Estimates, from a fitted model

For each compound: ML-estimated Debye temperature [K]; ML-estimated formation energy [eV atom⁻¹]
PrGePNi₂: 380 -0.89
cobalt iridium oxide (CoIr₂O₄): 350 -0.95
hafnium copper potassium telluride (HfCu₁.₈₈K₀.₁₂Te₃): 180 -0.60
Ti4.95Re0.05Si2Al: 540 -0.66
sodium lithium molybdenum oxide (Na₁.₇Li₀.₁Mo₆O₆): 380 -1.54
Ce3Tl3In2: 160 -0.52
lanthanum cobalt aluminum silicide (LaCoAl₄Si₂): 470 -0.53
strontium gallium silicide (Sr₈Ga₃₁.₄₇Si₁₄.₅₃): 300 -0.27
Nb-Co compound NbCo₃: 460 -0.15
Tm0.75Er0.25Lu: 180 -0.11
Nb₅P₁₄Pd₄Pb₁₆: 190 -0.28
TiAs₂Se₆: 180 -0.48
cubic Hf-Nb-Cu compound HfNbCu (Im-3m): 260 -0.11
Ba0.42V4Sb9.72Ge2.28: 250 -0.24
barium platinum arsenide (BaPt₄As₆): 280 -0.70
Ti₂AlC₀.₅₁N₀.₄₉: 730 -0.98
cubic Mn-Cu compound Mn₀.₇₅Cu₀.₂₅ (I-43m): 390 -0.02
HfTaTi: 170 -0.04
Mo0.59V0.41: 420 -0.11
TaCo2Si2: 480 -0.54
NbIr2Si2: 300 -0.70
titanium cobalt germanide (TiCoGe): 430 -0.63
Yb0.32Ca0.68Pd2Al3 (P6/mmm): 360 -0.76
Ba2WO: 140 -1.13